Learned estimates of DFT results for materials that may not exist (not calculations).

At the ML-r2SCAN+rVV10 level, P-4m2 CdZnTe2(100) [zincblende (110)] on Pmmn Ag3Sn(001) (remark: this method failed a lab check) shows an interfacial work of separation of 0.75 J m-2.